Surrogate-model predictions for materials that may not exist:

formula, space group, system, functional, remark, result
As3O12Sn2, "P-1, #2", -, ML-r²SCAN+U shifted to the HSE06 gap, -, estimated onset above band gap 0.107 eV
CaPd5Mg6, Amm2, -, ML-DFT-r2SCAN, -, elastic constant (C12) 62 GPa
AgBa4Ga2Hg3Pd8, "C2/c, #15", -, ML-DFT-r2SCAN, -, Debye temperature 175 K
LiO2Tl, "Pnma, #62", -, ML-r²SCAN+rVV10, -, Young's modulus 110 GPa
CrSi3V4, "I4/mcm, #140", -, ML-DFT-r2SCAN, -, log moment slope with log volume 4.71
amorphous 52Y2O3–30La2O3–18Al2O3 (mol%), -, -, ML-r²SCAN with HSE06's shift, a learned potential made the glass; this method failed a lab check, refractive index at 633 nm 1.968
BaBi2Ga4O10, P-1, -, ML-DFT-r2SCAN, -, hole density of states mass 10.0 m_e
Ag2InAlSe4, I-4, "Sn on In's site, in the growth that favours it most", ML-r²SCAN+rVV10 with HSE06 band edges, further charges may be stable, formation energy with Fermi level at valence band top (charge +1) -0.39 eV
CGdSc, "P42/mmc, #131", -, ML-DFT-r2SCAN, -, largest spin moment within a sphere 6.93 μB
O5SZn2, "P21/c, #14", -, ML-DD-r²SCANH with spin-orbit coupling, -, excess of the least direct gap over the band gap by DD-r2SCANH 0.017 eV
Nb4O12Sr3, "Im-3, #204", -, ML-DFT-r2SCAN, -, cohesive energy with spin-orbit coupling 6.56 eV/atom
InMg2N, "R-3m, #166", -, ML-DFT-r2SCAN, -, highest plasma frequency 6.46 eV